Compound; Functional; Remark; Modulus of elasticity [GPa]
amorphous 97Al2O3–3P2O5 (mol%); ML-r²SCAN+rVV10; a learned potential made the glass; 159
amorphous As19Ga28Y42P11; ML-r²SCAN+rVV10; a learned potential made the glass; 75